Q: What does ML-r2SCAN+rVV10 give for SnSe2 monolayer/Ga(010)?
A: The unrelaxed work of separation is 4.60 J/m².

Q: What does ML-r2SCAN+rVV10 give for WS2 monolayer/Cu(100)?
A: The unrelaxed work of separation is 0.95 J/m².

Task: estimate the ML-r2SCAN+rVV10 result for monolayer ZrS2 on TiSe2.
Answer: unrelaxed work of separation 0.26 J/m²

Task: estimate the ML-r2SCAN+rVV10 result for HfS2 monolayer/Rh(100).
Answer: unrelaxed work of separation 2.02 J/m²

Task: estimate the ML-r2SCAN+rVV10 result for WSSe monolayer (Se side down)/In(001).
Answer: unrelaxed work of separation 0.38 J/m²

Q: What does ML-r2SCAN+rVV10 give for GaS monolayer/Re(0001)?
A: The unrelaxed work of separation is 1.08 J/m².

Q: What does ML-r2SCAN+rVV10 give for BiOCl monolayer/Ti3C2Cl2?
A: The unrelaxed work of separation is 0.21 J/m².

Task: estimate the ML-r2SCAN+rVV10 result for ZrSe2 monolayer/Rh(111).
Answer: unrelaxed work of separation 1.57 J/m²

Task: estimate the ML-r2SCAN+rVV10 result for ZrNCl monolayer/ZrC(100).
Answer: unrelaxed work of separation 0.52 J/m²

Q: What does ML-r2SCAN+rVV10 give for monolayer SnS on 1T-TaSe2?
A: The unrelaxed work of separation is 0.36 J/m².

Q: What does ML-r2SCAN+rVV10 give for MoTe2 monolayer/Pb(100)?
A: The unrelaxed work of separation is 0.38 J/m².

Q: What does ML-r2SCAN+rVV10 give for SnO monolayer/VSe2?
A: The unrelaxed work of separation is 0.24 J/m².

Task: estimate the ML-r2SCAN+rVV10 result for ZrNCl monolayer/ZrSiS.
Answer: unrelaxed work of separation 0.24 J/m²

Q: What does ML-r2SCAN+rVV10 give for BiOBr monolayer/ZrSiSe?
A: The unrelaxed work of separation is 0.22 J/m².

Q: What does ML-r2SCAN+rVV10 give for InSe monolayer/Ni(100)?
A: The unrelaxed work of separation is 1.88 J/m².

Task: estimate the ML-r2SCAN+rVV10 result for GaS monolayer/Ag(100).
Answer: unrelaxed work of separation 0.47 J/m²

Q: What does ML-r2SCAN+rVV10 give for monolayer GaS on CoSi2(111)?
A: The unrelaxed work of separation is 0.30 J/m².

Task: estimate the ML-r2SCAN+rVV10 result for arsenene monolayer/Tl(10-10).
Answer: unrelaxed work of separation 0.42 J/m²

Task: estimate the ML-r2SCAN+rVV10 result for SnO monolayer/Ti3C2Cl2.
Answer: unrelaxed work of separation 0.19 J/m²

Q: What does ML-r2SCAN+rVV10 give for WSSe monolayer (S side down)/Ru(10-11)?
A: The unrelaxed work of separation is 1.58 J/m².

Q: What does ML-r2SCAN+rVV10 give for SnO monolayer/Ni(100)?
A: The unrelaxed work of separation is 2.00 J/m².

Task: estimate the ML-r2SCAN+rVV10 result for h-BN monolayer/HfN(100).
Answer: unrelaxed work of separation 0.54 J/m²